Formula  Symmetry  Method  Result
Gd2Ge2O7  C2/m  ML-HSE06  electronic dielectric constant 3.21
Ca4In12Fe2Pd  Cm, monoclinic  ML-r²SCAN  intraband plasma frequency 2.69 eV